All values below are estimates from a machine-learned model of what the named method would give, not calculations or measurements. Some random noise has been added.

When Sn on the Si sublattice located at the Si(111)/CaGe2 boundary (remark: an idealized interface) is treated with ML-predicted DFT (r2SCAN), the dopant segregation energy (positive if the dopant prefers the semiconductor interior to every interface site) is 0.1 eV.
The dopant segregation energy that ML-predicted DFT (r2SCAN) assigns to a single Ga atom replacing Ge at an interface site in the Hf/Ge(001) stack (remark: an idealized interface) is about -1.05 eV.
What does ML-predicted DFT (r2SCAN) give for the bulk-to-interface segregation energy of the Mg (hcp)/Si(110) interface with Zn substituting for Si (remark: an idealized interface)? -1.4 eV.
Property: best-site segregation energy; system: one Ag atom in an interstitial position sitting between the Yb3Si5 film and the Ge(001) surface (remark: an idealized interface); ML-predicted DFT (r2SCAN) value: -1.5 eV.
With the ML-predicted DFT (r2SCAN) functional, the energy of segregation (dopant at the optimal interface site minus dopant in the semiconductor) for interstitial Mn at the Hf5Ga3/SiGe(110) interface (remark: an idealized interface) works out to about -4.0 eV.
If you need the interfacial segregation energy for an extra N atom between lattice sites located at the Ge(110)/NbSi2 (CrSi2 type) boundary (remark: an idealized interface), ML-predicted DFT (r2SCAN) gives -2.4 eV.
Modelling an extra Pt atom between lattice sites at the buried interface of Sc (hcp)-covered Si(001) (remark: an idealized interface) with ML-predicted DFT (r2SCAN), one finds that the interfacial dopant segregation energy is -3.48 eV.
The ML-predicted DFT (r2SCAN) value of the dopant segregation energy (positive if the dopant prefers the semiconductor interior to every interface site) for one Zn atom in an interstitial position at the interface that Si(001) forms with ZrGe (remark: an idealized interface) is -2.8 eV.
Question: For a single Sb atom replacing Ge at the interface of Ge(001) with an overlayer of Zn (remark: an idealized interface), what is the solute segregation energy (energy with the dopant at its preferred interface site less that with it in the semiconductor) in ML-predicted DFT (r2SCAN)? Answer: -1.52 eV.
In ML-predicted DFT (r2SCAN), the interface segregation energy (lowest-energy interface site minus semiconductor bulk site) associated with Fe at an interstitial site where LaGe meets SiGe(001) (remark: an idealized interface) is -1.0 eV.
If you need the solute segregation energy (energy with the dopant at its preferred interface site less that with it in the semiconductor) for the Hf0.7Ga0.3O1.85/SiGe3(001) heterointerface hosting an interstitial Zr atom (remark: an idealized interface; a learned potential made the glass), ML-predicted DFT (r2SCAN) gives -5.99 eV.
According to ML-predicted DFT (r2SCAN), the dopant segregation energy (best interface site relative to the semiconductor interior, negative if the interface is preferred) for Co at an interstitial site at the interface between CoSi and Si(111) (remark: an idealized interface) equals -2.7 eV.
We report the ML-predicted DFT (r2SCAN) bulk-to-interface segregation energy for N on a host lattice site at the buried interface of TiSi-covered SiGe(110) (remark: an idealized interface) as about -3.0 eV.
The entry for an interstitial Na atom sitting between the Ni3Ge film and the Si(110) surface (remark: an idealized interface) records the ML-predicted DFT (r2SCAN) dopant segregation energy as -1.4 eV.
If ML-predicted DFT (r2SCAN) is used for Zn0.7Zr0.3O1.3 on Si(001) with one S atom in place of a host Si atom at the interface (remark: an idealized interface; a learned potential made the glass), the resulting dopant segregation energy (positive if the dopant prefers the semiconductor interior to every interface site) is -0.9 eV.
[ML-predicted DFT (r2SCAN)] The dopant segregation energy (positive if the dopant prefers the semiconductor interior to every interface site) for one Pd atom in an interstitial position at the junction of Ti2Ga3 (relaxed from COD 1522704) and Si(111) (remark: an idealized interface) is -2.5 eV.
Note on a single Li interstitial at the VPt2/Si(110) interface (remark: an idealized interface): bulk-to-interface transfer energy (dopant energy at the best interface site minus that in the semiconductor) with ML-predicted DFT (r2SCAN) is -1.11 eV.
[ML-predicted DFT (r2SCAN)] The interfacial segregation energy (energy at the preferred interface site, taking the semiconductor interior as zero) for Sc at an interstitial site at the plane of contact between RhSi and Si(001) (remark: an idealized interface) is -3.3 eV.
